Estimates, from a fitted model

For each compound: ML-estimated E_g [eV]; ML-estimated high-frequency dielectric constant; ML-estimated highest zone-centre phonon frequency [wavenumbers]; ML-estimated volume per atom [Å³ per atom]
Tl2Cd3Te4 | 1.30 9.7 160 32
CsLaBi2Se2S3 | 1.05 9.1 270 30
Cl3K0.8Na0.2Mn | 4.90 2.76 290 26
H4AsNCl6 | 3.82 2.95 2000 18.8
K3LiSn3Se8 | 2.12 5.2 320 30
Ba2CuMoO6 | 2.03 5.1 800 13.3
rhombohedral Bi0.1Sc0.9Te2Tl (space group No. 166) | 0.51 12.1 210 31
Cs6In4Ge5Te11 | 1.27 7.1 240 39
BeCu4Si2Se6 | 2.23 7.7 540 19.7
Cd3AsIO4 | 2.94 4.37 730 17.8
Pb0.85Ba0.15S | 1.13 12.3 190 27
In(CuSe)3 | 0.93 9.5 230 21
Ho3Sc0.9Fe0.1O6 | 4.32 3.60 660 13.9
Mg2Ge0.55Si0.45 | 0.74 13.7 280 22
LaMg3P3 | 1.12 8.9 340 23
Gd2CBr2 | 0.46 7.4 430 25
Rb1.56Ni0.36Ti7.64O16 | 2.82 4.80 910 12.4
Yb2TeO2 | 1.73 6.4 410 18.3
Tb4Zr(SeO)4 | 1.20 6.6 530 19.1
GeSe0.96S0.04 | 1.20 13.8 260 23
Sr4MnLu6Zn3O18 | 2.71 4.17 700 12.7
CuGa0.51In0.49Se2 | 1.28 8.0 240 23
TlGdTe2 | 1.02 9.9 140 34
Ag2S0.98Se0.02 | 1.03 8.5 280 19.0
NaSrCO3F | 6.38 2.34 1500 14.3
Cd0.96OSr0.04 | 2.63 5.2 380 13.3
Rb9Ca5Bi3As4 | 0.71 6.4 210 38
AsPPt0.85Ir0.15 | 0.50 19.7 440 16.5
Sr4MgSe5 | 3.48 4.90 220 28
Co0.04Fe0.96NaO2 | 2.37 3.91 660 12.3
trigonal Lu2RuN2O2 (space group No. 164) | 0.84 7.9 820 12.4
Cu2AgSbSe4 | 0.45 12.6 220 24